Rough figures, taken from calculations and perturbed at random

crystal, system, functional, remark, (+2/0) charge transition level below the CBM [eV]
baddeleyite-type HfO₂, S-O pair (S_{O}–Oᵢ), approximate DFT-HSE06, S_O–O_i(+2) has rearranged away from the named sites; S_O–O_i(0) has rearranged away from the named sites, 2.84